Properties predicted by machine learning for real and hypothetical materials (not first-principles results)

compound; theory; remark; Young's modulus [GPa]
a-Zr0.41Hf0.38Sc0.21O1.895; ML-r2SCAN+rVV10; a learned potential made the glass; 143